monoclinic Cs2Zn4In2Ge2Te5Se5 (space group P21, monoclinic) by ML-r2SCAN+rVV10 => hole mass 1.12 m_e
rhombohedral TbCoSc6I12 (space group R-3, rhombohedral) by ML-r2SCAN+rVV10 => hole mass 4.8 m_e
monoclinic KAu3GeS4 (space group C2/c, monoclinic) by ML-r2SCAN => hole mass 0.80 m_e
Hf2FePdBi2 (space group I-42d) by ML-r2SCAN => hole mass 1.48 m_e
orthorhombic KSrTaO4 (space group P212121, orthorhombic) by ML-r2SCAN => hole mass 7.0 m_e
ThAgAsO (space group P4/nmm) by ML-r2SCAN => hole mass 0.264 m_e
orthorhombic PCl5 (phosphorus pentachloride) (space group Pmmn, orthorhombic) by ML-r2SCAN+rVV10 => hole mass 3.9 m_e
triclinic Na4MnAg4Pb3F24 (space group P1, triclinic) by ML-r2SCAN+U => hole mass 6.2 m_e
trigonal LiGdMgN2 (space group P3m1, trigonal) by ML-r2SCAN => hole mass 1.09 m_e
orthorhombic Ba5Ta3Zn4In2N13 (space group Pmn21, orthorhombic) by ML-r2SCAN => hole mass 2.41 m_e
C8H8N6O3 (space group P-1) by ML-r2SCAN+rVV10 => hole mass 7.7 m_e
triclinic CaNd2BePO7 (space group P-1, triclinic) by ML-r2SCAN => hole mass 3.11 m_e
cubic Sr3ZnSe4 (space group P-43m, cubic) by ML-r2SCAN+rVV10 => hole mass 1.76 m_e
monoclinic MgN4H8Cl2 (space group C2/m, monoclinic) by ML-r2SCAN+rVV10 => hole mass 3.15 m_e
orthorhombic BiMnSbSeS3 (space group Cmc21, orthorhombic) by ML-r2SCAN+rVV10 => hole mass 1.57 m_e
orthorhombic Zr2N2S (space group Immm, orthorhombic) by ML-r2SCAN => hole mass 0.64 m_e
triclinic C22H20CoAg6O10 (space group P-1, triclinic) by ML-r2SCAN+rVV10 => hole mass 10.9 m_e
monoclinic Ba2PdUO6 (space group C2/m, monoclinic) by ML-r2SCAN => hole mass 2.48 m_e
rhombohedral V2SnB2Se4S4 (space group R3m, rhombohedral) by ML-r2SCAN => hole mass 2.58 m_e
orthorhombic Cs2SiSeO2 (space group Cmc21, orthorhombic) by ML-r2SCAN => hole mass 4.5 m_e
monoclinic SrPbTiSnS6 (space group P21/m, monoclinic) by ML-HSE06 with spin-orbit coupling where it matters, averaged at 300 K, over all directions => mean hole mass in HSE06 0.77 mₑ
orthorhombic Na2BeF4 (sodium fluoroberyllate) (space group Pnma, orthorhombic) by ML-r2SCAN => hole mass 12.8 m_e
Ba2SrTe3O6 (space group P-3m1) by ML-r2SCAN => hole mass 1.89 m_e
hexagonal Ni3(LuO3)F3 (space group P63/m, hexagonal) by ML-r2SCAN+U => hole mass 6.6 m_e